In2AsP(001) contacted by PdSi by ML-r²SCAN => interfacial energy per unit area (γ_int) 0.6 J/m2
ScPd on CdTe(110) by ML-r²SCAN => interfacial energy per unit area (γ_int) 0.0 J/m2
BeTe(110) contacted by Au2Pb by ML-r²SCAN => interfacial energy per unit area (γ_int) 0.5 J/m2
ZnTe(001) contacted by EuSi2 by ML-r²SCAN => interfacial energy per unit area (γ_int) -0.4 J/m2
Nb on Cd2SeTe(001) by ML-r²SCAN => interfacial energy per unit area (γ_int) 0.2 J/m2
Ru2P on AlSb(001) by ML-r²SCAN => interfacial energy per unit area (γ_int) 0.6 J/m2
ZnTe(110) contacted by ZrH by ML-r²SCAN => interfacial energy per unit area (γ_int) 0.2 J/m2
InGaAs2(001) contacted by WIr3 by ML-r²SCAN => interfacial energy per unit area (γ_int) 1.4 J/m2
AlSb(001) contacted by Sc5Si3 by ML-r²SCAN => interfacial energy per unit area (γ_int) 0.3 J/m2
Mo3Ge on 6H-SiC(000-1) by ML-r²SCAN => interfacial energy per unit area (γ_int) 2.1 J/m2
V3Sn on CdTe(110) by ML-r²SCAN => interfacial energy per unit area (γ_int) 1.0 J/m2
Ge(100) contacted by ZrIr2 by ML-r²SCAN => interfacial energy per unit area (γ_int) 0.7 J/m2
Ti5Si3 on ZnTe(110) by ML-r²SCAN => interfacial energy per unit area (γ_int) 1.0 J/m2
BP(001) contacted by ErH2 by ML-r²SCAN => interfacial energy per unit area (γ_int) 0.6 J/m2
InAlAs2(110) contacted by ZrNi by ML-r²SCAN => interfacial energy per unit area (γ_int) 0.0 J/m2
La3Sn7 on InAs(001) by ML-r²SCAN => interfacial energy per unit area (γ_int) -0.1 J/m2
AlN(0001) contacted by MgAu by ML-r²SCAN => interfacial energy per unit area (γ_int) 1.7 J/m2
ScAu on ZnSe(110) by ML-r²SCAN => interfacial energy per unit area (γ_int) -0.6 J/m2
ZnO(000-1) contacted by ErSi by ML-r²SCAN => interfacial energy per unit area (γ_int) -5.0 J/m2
AlSb(110) contacted by Re2P by ML-r²SCAN => interfacial energy per unit area (γ_int) 1.3 J/m2
BAs(001) contacted by RuB2 by ML-r²SCAN => interfacial energy per unit area (γ_int) 1.7 J/m2
Si(100) contacted by HfAl3, with segregated Ti by ML-r²SCAN => interfacial energy per unit area (γ_int) 0.9 J/m2
O-terminated diamond(111) contacted by LaSe by ML-r²SCAN => interfacial energy per unit area (γ_int) -5.1 J/m2
Ga2AsP(110) contacted by Cr3Ge by ML-r²SCAN => interfacial energy per unit area (γ_int) 1.7 J/m2